These notes report only estimates from a machine-learned model of what the named methods would give, not calculations or measurements. Some random noise has been added.

For Sb at a site normally held by Ge placed at the PtGe2-on-Ge(001) interface (remark: an idealized interface), we find the surrogate r2SCAN interfacial segregation energy to be about -1.1 eV.
In the surrogate r2SCAN+rVV10 description of Ag(111) bonded to α-cristobalite-type SiO2(111) with 14.3 atoms of Ti per square nanometre in between (remark: this method failed a lab check: a work of adhesion's change between two substrates), the work of adhesion (energy per area to part the interface into relaxed surfaces, leaving the impurity where the energy is lower) is about 2.46 J/m².
Turning to one Se atom in place of a host Ge atom paired with substitutional H on the Ge site at nearest-neighbour distance in Ge (remark: all defects neutral), the surrogate HSE06 defect-defect binding energy amounts to 2.4 eV.
Applied to the C interstitial at the interface of amorphous Tb2O3 on Si(001) (remark: an idealized interface; a learned potential made the glass), surrogate r2SCAN gives the segregation energy (dopant energy at the best interface site minus that inside the semiconductor) as about -0.1 eV.
The predicted total complex binding energy (summed formation energies of the neutral constituents minus that of the neutral cluster) for a dopant-vacancy complex of composition Mg2In2V in silicon, using surrogate HSE06, is 6.3 eV.
The separation energy per unit area (after relaxation, impurity kept on the side that minimizes the energy) for a film of Ru(0001) on rock salt-type NbC(001) with a sheet density of 7.8e14 B atoms per cm² at the interface (remark: this method has passed no lab check, and failed one on pairs that react), according to surrogate r2SCAN+rVV10, is 4.03 J/m².
For the bulk-to-interface segregation energy for a single Zr interstitial at the Sc3In/Si(110) interface (remark: an idealized interface), the surrogate r2SCAN value is -2.4 eV.
The interfacial work of separation for an overlayer of Pt(111) on tetragonal zirconia-type ZrO2(001) with 10.3 atoms of F per square nanometre at the buried interface (remark: not checked against measurements), according to surrogate r2SCAN, is 1.24 J/m².
Evaluating the pairwise binding energy for the first-neighbour pair formed by substitutional Br and the V_Ge defect in germanium (remark: all defects neutral) with surrogate HSE06 gives 2.2 eV.
